Neural-network predictions for possibly hypothetical materials (not simulated directly)

When hexagonal Li2La2Cu2GeTe4Se4 [P-6] is calculated with ML-r2SCAN+rVV10, the formation energy per atom is -1.05 eV per atom.
We ran ML-r²SCAN on cubic Rb6PuO8 [Fm-3m] and found that its formation energy per atom is -1.87 eV per atom.
When Cs2GaAsS [C2/m] is calculated with ML-HSE06+D3, the formation energy per atom is -0.92 eV per atom.
When hexagonal Na4CuNb5O10 [P-6m2] is calculated with ML-r2SCAN+U, the formation energy per atom is -2.35 eV per atom.
When orthorhombic La8Y3Sc4Zn10Ga5 [Cmmm] is calculated with ML-r²SCAN, the formation energy per atom is -0.44 eV per atom.
When hexagonal Nb2AsEr2 [P63/mmc] is calculated with ML-r2SCAN+rVV10, the formation energy per atom is -0.56 eV per atom.
We ran ML-r²SCAN on tetragonal Cu5NiIn2 [I4/mmm] and found that its formation energy per atom is 0.02 eV per atom.
We ran ML-r²SCAN on Ca12Si6Bi [Im-3] and found that its formation energy per atom is -0.53 eV per atom.